A fitted model's guesses (not calculations).

[ML-HSE06] Ba3Sn2P4 (P21/c), Se on P's site (remark: further charges may be stable): (1+/0) defect level above the top of the valence band = 1.32 eV